Estimates from a network trained on simulations for known or invented materials.

When Cs₆OCl₄ (R3̄c, no. 167) is calculated with ML-r2SCAN+rVV10, the electron mass (in the ab plane) is 0.47 m_e.
When Ba₃W₂S₉ (R3̄m, no. 166) is calculated with ML-r2SCAN, the electron mass (in the ab plane) is 1.33 m_e.
We ran ML-r2SCAN+rVV10 on Ra₂TeS (R3̄m, no. 166) and found that its electron mass (in the ab plane) is 0.41 m_e.
We ran ML-r2SCAN+rVV10 on LiYTe₂ (R3̄m, no. 166) and found that its electron mass (in the ab plane) is 0.36 m_e.
When K₂MgSnS₄ (I4̄2m, no. 121) is calculated with ML-r2SCAN+rVV10, the electron mass (in the ab plane) is 0.58 m_e.
When Rb₃Mo₂NCl₁₀ (I4/mmm, no. 139) is calculated with ML-r2SCAN+U+rVV10, the electron mass (in the ab plane) is 2.85 m_e.
We ran ML-r2SCAN on BiPaO₄ (P4/mmm, no. 123) and found that its electron mass (in the ab plane) is 1.09 m_e.
When TlSr₂NbO₆ (I4/m, no. 87) is calculated with ML-r2SCAN, the electron mass (in the ab plane) is 0.59 m_e.
When RbBeAu₃(CN)₆ (P312, no. 149) is calculated with ML-r2SCAN, the electron mass (in the ab plane) is 0.43 m_e.
When SrSiP₂ (I4̄2d, no. 122) is calculated with ML-r2SCAN, the electron mass (in the ab plane) is 0.46 m_e.
We ran ML-r2SCAN on Fe₃Cu₄GeSe₈ (I4̄2d, no. 122) and found that its electron mass (in the ab plane) is 2.26 m_e.
We ran ML-r2SCAN+rVV10 on RbUTe₂ (P6₃/mmc, no. 194) and found that its electron mass (in the ab plane) is 0.42 m_e.
When KLaO₂ (R3̄m, no. 166) is calculated with ML-r2SCAN+rVV10, the electron mass (in the ab plane) is 0.80 m_e.
We ran ML-r2SCAN on Rb₂Ta₂CrWO₁₂ (P4/nmm, no. 129) and found that its electron mass (in the ab plane) is 1.50 m_e.
We ran ML-r2SCAN on KZnAu₃C₆Se₄N₂ (P312, no. 149) and found that its electron mass (in the ab plane) is 0.38 m_e.
When MgPr₂CuO₅ (P4/mbm, no. 127) is calculated with ML-r2SCAN, the electron mass (in the ab plane) is 4.6 m_e.
We ran ML-r2SCAN+U on TlAlVF₆ (P312, no. 149) and found that its electron mass (in the ab plane) is 0.76 m_e.
We ran ML-r2SCAN on Ta₃As₆IrSe₁₂O₁₂ (P4/n, no. 85) and found that its electron mass (in the ab plane) is 1.18 m_e.
We ran ML-r2SCAN+rVV10 on K₂MgSrAs₂ (P4̄m2, no. 115) and found that its electron mass (in the ab plane) is 0.204 m_e.
When B2SbP (I-42d) is calculated with ML-r2SCAN, the electron mass (in the ab plane) is 0.282 m_e.
When calcium orthotellurate (Ca₃TeO₆) (R3̄, no. 148) is calculated with ML-r2SCAN+U, the electron mass (in the ab plane) is 0.55 m_e.
We ran ML-r2SCAN+rVV10 on Rb₂KP (P6₃/mmc, no. 194) and found that its electron mass (in the ab plane) is 0.200 m_e.
When Sc₂CuAgO₄ (P6̄m2, no. 187) is calculated with ML-r2SCAN, the electron mass (in the ab plane) is 1.02 m_e.
We ran ML-r2SCAN+rVV10 on TlSnAsF₆ (P3, no. 143) and found that its electron mass (in the ab plane) is 1.21 m_e.
When KNpO2(CO3) (P63/mmc) is calculated with ML-r2SCAN, the electron mass (in the ab plane) is 19.3 m_e.
When Ca₃ScRhO₆ (R3̄c, no. 167) is calculated with ML-r2SCAN+U, the electron mass (in the ab plane) is 7.5 m_e.
We ran ML-r2SCAN+U on Ca₆Nb₆Se₃O₂₅ (I4₁/amd, no. 141) and found that its electron mass (in the ab plane) is 1.34 m_e.
When CaSiF6 (R-3) is calculated with ML-r2SCAN, the electron mass (in the ab plane) is 0.61 m_e.
We ran ML-r2SCAN on Sr₂ZnF₆ (I4/mmm, no. 139) and found that its electron mass (in the ab plane) is 0.58 m_e.
When Tl₃O(NO₂) (I4cm, no. 108) is calculated with ML-r2SCAN, the electron mass (in the ab plane) is 0.31 m_e.
When Fr₃Gd(AsO₄)₂ (P3̄m1, no. 164) is calculated with ML-r2SCAN, the electron mass (in the ab plane) is 0.39 m_e.
We ran ML-r2SCAN on Rb3AgCl4 (I4/mmm) and found that its electron mass (in the ab plane) is 0.47 m_e.